compound & space group & system & functional & remark & result \\
\hline
Y(0001)/MgF$_{2}$(100) (rutile type) interface & - & - & ML-r2SCAN+rVV10 with HSE06 band edges & - & electron Schottky barrier 1.81 eV \\
Ca9 Nb1 O3 V2 & Pm$\bar{3}$m, #221 & - & ML-r²SCAN & - & bulk modulus B 54 GPa \\
Ga1 In1 Ta1 & C2/m, #12 & - & ML-r²SCAN & - & modulus of rigidity (G) 56 GPa \\
Ag(001)/NaCl(110) (rock salt type) interface & - & - & ML-r2SCAN+rVV10 with HSE06 band edges & - & electron Schottky barrier 2.62 eV \\
I2 Ir1 O2 Sc1 & Pmn2$_{1}$, #31 & - & ML-HSE06 & - & optical permittivity ε$_{opt}$ 5.81 \\
glassy Si–Ta–Al–O–N (24 at.% Si, 8.6 at.% Ta, 1.7 at.% Al, 53.2 at.% O and 12.5 at.% N) & - & - & ML-r²SCAN & a learned potential made the glass & per-atom formation energy -2.49 eV per atom \\
Ag2 Hf5 Te8 Y1 & I4/mmm, #139 & (100) slab & ML-RPBE & - & energy of oxygen adsorption with the revised Perdew–Burke–Ernzerhof (RPBE) functional -1.95 eV \\
B2 Hf1 Ir5 Mg2 & P4/mbm, #127 & V$_{B}^{0}$, B-rich conditions & ML-r²SCAN & - & defect formation energy 1.74 eV \\
Ni7 Sn1 & Fm$\bar{3}$m, #225 & (111) slab & an ML model of the study of adsorption in HSE06 (starting from r2SCAN's structures) & - & H$_{2}$O adsorption energy (HSE06) -0.41 eV \\
glassy La–Si–O–N (31 at.% La, 10.9 at.% Si, 37.8 at.% O and 20.3 at.% N) & - & - & ML-r2SCAN+rVV10 & a learned potential made the glass & energy of formation ΔE$_{f}$ -2.81 eV per atom \\
Fe2 W9 Zn8 & R3, #146 & (13$\bar{4}$1) slab & ML-r²SCAN & - & surface formation energy 2.34 J m⁻² \\
La2 N1 Se1 & R3m, #160 & - & ML-r²SCAN & - & formation energy from the elements -1.85 eV per atom \\
Ag1 Pd2 Y3 & P4/mmm, #123 & (102) slab & ML-r²SCAN & - & meta-GGA (r2SCAN) adsorption energy for *S -3.31 eV \\
KTaO$_{3}$(110) [Pm$\bar{3}$m] deposited on InGaZnO$_{4}$(11$\bar{2}$0) [R3m] & - & - & ML-r2SCAN+rVV10 & this method failed a lab check & W$_{sep}$ 1.22 J m⁻² \\
Ni3 O6 Ti2 & Pc, #7 & - & ML-r2SCAN+U & - & bulk modulus B 186 GPa \\
Cs1 O5 V2 & P2$_{1}$/c, #14 & (102) slab & ML-r2SCAN+rVV10 & - & surface formation energy 0.43 J m⁻² \\